Values estimated by a neural network for known or invented materials.

[ML-r²SCAN+rVV10] a-Sr0.39Zr0.38Na0.23O1.27 (remark: a learned potential made the glass): per-atom formation energy = -3.19 eV per atom
[ML-r²SCAN+rVV10] a-Ba0.83Ti0.11Ta0.06O1.2 (remark: a learned potential made the glass): per-atom formation energy = -3.04 eV per atom
[ML-r²SCAN+rVV10] a-Te0.64Ge0.18Sb0.18 (remark: a learned potential made the glass): per-atom formation energy = 0.04 eV per atom
[ML-r²SCAN+rVV10] a-Si0.48B0.36Ba0.1Sr0.06O1.66 (remark: a learned potential made the glass): per-atom formation energy = -2.90 eV per atom
[ML-r²SCAN+rVV10] a-Mo0.7H0.16In0.08O0.06 (2.649 g/cc) (remark: a learned potential made the glass): per-atom formation energy = 0.26 eV per atom
[ML-r²SCAN+rVV10] amorphous silicon calcium lanthanum aluminum oxynitride (Si0.57Ca0.23La0.13Al0.07O0.668N0.668) (remark: a learned potential made the glass): per-atom formation energy = -2.25 eV per atom
[ML-r²SCAN+rVV10] amorphous hafnium lanthanum scandium oxynitride (Hf0.51La0.29Sc0.2O0.99N0.51) (remark: a learned potential made the glass): per-atom formation energy = -3.03 eV per atom
[ML-r²SCAN+rVV10] a-Ge0.41Sb0.33Zr0.17Se0.09 (remark: a learned potential made the glass): per-atom formation energy = -0.12 eV per atom
[ML-r²SCAN+rVV10] amorphous Si78H22 at 2.341 g/cm³ (remark: a learned potential made the glass): per-atom formation energy = 0.26 eV per atom
[ML-r²SCAN+rVV10] a-Ti0.32W0.26Nb0.24Ba0.18O2.2 (remark: a learned potential made the glass): per-atom formation energy = -2.89 eV per atom
[ML-r²SCAN+rVV10] amorphous Si65Zn22Al13 oxide (remark: a learned potential made the glass): per-atom formation energy = -2.75 eV per atom
[ML-r²SCAN+rVV10] a-Ta0.78Bi0.15Ti0.07O2.32 (remark: a learned potential made the glass): per-atom formation energy = -2.87 eV per atom
[ML-r²SCAN+rVV10] amorphous Sn76Ga14In10 oxide (remark: a learned potential made the glass): per-atom formation energy = -1.77 eV per atom
[ML-r²SCAN+rVV10] a-ZnGaInOx (Zn:Ga:In = 63:23:14) (remark: a learned potential made the glass): per-atom formation energy = -1.69 eV per atom
[ML-r²SCAN+rVV10] amorphous Al81Hf12Sr7 oxide (remark: a learned potential made the glass): per-atom formation energy = -3.31 eV per atom
[ML-r²SCAN+rVV10] a-Sr0.53Y0.47O1.23 (remark: a learned potential made the glass): per-atom formation energy = -3.36 eV per atom
[ML-r²SCAN+rVV10] a-Ba0.76B0.24O1.12 (remark: a learned potential made the glass): per-atom formation energy = -2.91 eV per atom
[ML-r²SCAN+rVV10] a-Si0.59B0.18Zn0.16Al0.07O1.71 (remark: a learned potential made the glass): per-atom formation energy = -2.72 eV per atom
[ML-r²SCAN+rVV10] amorphous Bi85Ni15 oxide (remark: a learned potential made the glass): per-atom formation energy = -1.28 eV per atom
[ML-DFT (r2SCAN)] Fe0.72B0.15Ni0.13 metallic glass (remark: a learned potential made the glass): per-atom formation energy = 0.04 eV per atom
[ML-r²SCAN+rVV10] a-Mg0.94Nb0.06O1.09 (remark: a learned potential made the glass): per-atom formation energy = -2.85 eV per atom
[ML-r²SCAN+rVV10] a-Nb0.76Si0.24O2.38 (remark: a learned potential made the glass): per-atom formation energy = -2.85 eV per atom
[ML-r²SCAN+rVV10] amorphous Ta51Si35Sc14 oxynitride with 17% N (remark: a learned potential made the glass): per-atom formation energy = -2.77 eV per atom
[ML-r²SCAN+rVV10] amorphous Ge49As21Se11Te19 (remark: a learned potential made the glass): per-atom formation energy = 0.06 eV per atom
[ML-r²SCAN+rVV10] amorphous Ni77H23 at 1.960 g/cm³ (remark: a learned potential made the glass): per-atom formation energy = 0.17 eV per atom
[ML-DFT (r2SCAN)] amorphous N43Fe47Si10 (remark: a learned potential made the glass): per-atom formation energy = -0.08 eV per atom
[ML-r²SCAN+rVV10] a-Zn0.34In0.32Ga0.21B0.13O1.33 (remark: a learned potential made the glass): per-atom formation energy = -1.86 eV per atom
[ML-r²SCAN+rVV10] amorphous silicon barium lanthanum oxynitride (Si0.58Ba0.21La0.21O0.74N0.63) (remark: a learned potential made the glass): per-atom formation energy = -2.35 eV per atom
[ML-r²SCAN+rVV10] a-P0.31Sn0.3Zn0.28Ga0.11O1.82 (remark: a learned potential made the glass): per-atom formation energy = -2.01 eV per atom
[ML-DFT (r2SCAN)] Co0.77B0.2Ta0.03 metallic glass (remark: a learned potential made the glass): per-atom formation energy = 0.02 eV per atom
[ML-r²SCAN+rVV10] a-N0.42H0.23Zr0.23B0.12 (2.367 g/cc) (remark: a learned potential made the glass): per-atom formation energy = -1.21 eV per atom
[ML-r²SCAN+rVV10] a-Se0.83Te0.14Ge0.03 (remark: a learned potential made the glass): per-atom formation energy = 0.08 eV per atom